Calculated results with some random noise added

When O replacing a N atom beside Li replacing a Ga atom in α-GaN is calculated with approximate HSE06, the binding energy when E_F lies at mid-gap is 1.63 eV.
When the Y-on-Hf substitution paired with Sc substituting for Hf at nearest-neighbour distance in HfZrO4 in Pc (an ordered alloy) is calculated with approximate HSE06, the binding energy (Fermi level at the conduction band's bottom) is -0.07 eV.
We ran approximate HSE06 on the Ti-on-Hf substitution with F substituting for O as its nearest neighbour in hafnon, HfSiO4 (remark: the host may rearrange around F_O(-1)) and found that its binding energy (positive if they attract) (F_O(-1) + Ti_Hf(-2) → F_O–Ti_Hf(-3)) is -0.77 eV.
When Ta on Hf's site next to Y on Hf's site in o-HfO2 in Pca21 is calculated with approximate HSE06 (remark: some electrons of Ta_Hf–Y_Hf(-5) may be the host's own; Ta_Hf–Y_Hf(-5) may not be converged; some electrons of Ta_Hf–Y_Hf(-6) may be the host's own; Ta_Hf–Y_Hf(-6) may not be converged), the ε(-5/-6) referenced to the valence band edge is 5.77 eV.
When H at an interstitial site as a nearest neighbour of Zn occupying one Ga site in crystalline InGaZnO4, with Ga and Zn ordered in rows is calculated with approximate HSE06, the defect-pair binding energy for Zn_Ga(-1) + H_i(+1) → Zn_Ga–H_i(0) is 0.86 eV.
When a nearest-neighbor pair of a V_Ge vacancy and silicon substituting for germanium in rutile GeO2 in P42/mnm is calculated with approximate HSE06 (remark: the host may rearrange around Si_Ge–v_Ge(0); Si_Ge–v_Ge can rearrange into a lower defect; v_Ge(0) can rearrange into a lower defect; the host may rearrange around v_Ge(0); v_Ge can rearrange into a lower defect), the energy gain upon Si_Ge(0) + v_Ge(0) → Si_Ge–v_Ge(0) is 0.02 eV.
When a N interstitial beside a Ga_Al substitution in wurtzite AlN is calculated with approximate HSE06, the pair binding energy (Ga_Al(0) + N_i(+1) → Ga_Al–N_i(+1)) is -0.02 eV.
We ran approximate HSE06 on the Be_B-Be_B pair in h-BN in P63/mmc and found that its binding energy (attraction positive) for Be_B(0) + Be_B(0) + h⁺ → Be_B–Be_B(+1) is 0.52 eV.